Neural-network predictions for possibly hypothetical materials

We ran ML-HSE06 hybrid DFT on KHCO3 (potassium bicarbonate) [P-1] and found that its predicted energy gap is 6.8 eV. We ran ML-HSE06 hybrid DFT on Ag4O5Te [I-4] and found that its formation enthalpy is -0.3 eV atom⁻¹.